At the ML-r2SCAN+rVV10 level, the TaN(001) (rock salt structure)–Pd(001) interface (remark: this method failed a lab check) shows an interfacial work of separation of 3.7 J/m2.
According to ML-DFT (r2SCAN), Y$_3$Pd$_3$Ga (space group C2/m, no. 12) has an incompressibility of 93 GPa.
At the ML-DD-r2SCANH with spin-orbit coupling level, Mg2CdZnS4 (space group Pmn21) shows an estimated energy gap of 4.4 eV.
At the ML-DFT (r2SCAN) level, Al$_4$ZrCN$_4$ (space group R3m, no. 160) shows an estimated energy gap of 1.1 eV.
According to ML-DFT (r2SCAN), Au$_2$MnSr$_2$ (space group C2/m, no. 12) has a plasma energy ħω_p of 2.5 eV.
At the ML-DFT (r2SCAN) level, TlIn$_7$P$_8$ (space group F$\bar{4}$3m, no. 216) shows an estimated energy gap of 0.7 eV.
According to ML-r2SCAN+rVV10 with HSE06 band edges, I-42m Cu2ZnGeS4(001) deposited on Pnma SrCO3(101) has a VBO (Cu$_2$ZnGeS$_4$ − SrCO$_3$) of 2.6 eV.
According to ML-r2SCAN+rVV10, the monoclinic Li$_3$TaO$_4$(001)/cubic Si(111) interface, lattice match 3 (remark: this method failed a lab check) has an interfacial work of separation of 1.3 J/m2.
At the ML-G0W0 with spin-orbit coupling level, AgRhS2 (space group R3m) shows an estimated energy gap of 1.2 eV.
At the ML-r2SCAN+rVV10 level, S and Zr on each other's sites in ZrS5 (space group Cmcm) (charge: 0) shows an energy cost of swapping two nearby atoms of 3.3 eV.
At the ML-DFT (r2SCAN) level, an amorphous SiO$_2$–HfO$_2$ dielectric stack incorporating a layer of V–Mo–O with cation fractions of 75% V and 25% Mo (remark: a learned potential made the glass; this method failed a lab check; the HfO2 is largely crystalline) shows a V$_t$ shift of -0.24 V.
According to ML-r2SCAN+rVV10 with HSE06 band edges, P3121 Se(10-10) on R-3m Bi2Te3(0001) has a VBO (Se − Bi$_2$Te$_3$) of 0.0 eV.